At the ML-r2SCAN meta-GGA level, tetragonal LaRu2C2 (I4/mmm) shows an enthalpy of formation of -0.22 eV/atom. At the ML-r2SCAN meta-GGA level, orthorhombic Li2Cu8Mg2As4S13 (I222) shows an enthalpy of formation of -0.55 eV/atom. According to ML-r2SCAN meta-GGA, tetragonal MgVNi6 (P4/mmm) has an enthalpy of formation of -0.16 eV/atom. According to ML-r2SCAN+rVV10, trigonal Nb3SIF3Cl3 (P3m1) has an enthalpy of formation of -2.07 eV/atom. At the ML-r2SCAN meta-GGA level, WZrTiNi2Pd2As4 (Pm) shows an enthalpy of formation of -0.59 eV/atom. According to ML-r2SCAN meta-GGA, monoclinic GeIF2 (C2/m) has an enthalpy of formation of -1.71 eV/atom. At the ML-r2SCAN meta-GGA level, orthorhombic Sr6Sb5Zn (Cmmm) shows an enthalpy of formation of -1.08 eV/atom. At the ML-r2SCAN meta-GGA level, W2Mn21B6 (I4mm) shows an enthalpy of formation of -0.11 eV/atom. At the ML-r2SCAN+rVV10 level, monoclinic Be2SiS4 (P21) shows an enthalpy of formation of -0.97 eV/atom. According to ML-HSE06 hybrid DFT, rhombohedral ScRhO3 (R3m) has an enthalpy of formation of -2.27 eV/atom. At the ML-r2SCAN meta-GGA level, Tb3Ni6Ga2 (Im-3m) shows an enthalpy of formation of -0.54 eV/atom. According to ML-r2SCAN meta-GGA, trigonal K2GeS6O21 (P-3) has an enthalpy of formation of -1.49 eV/atom.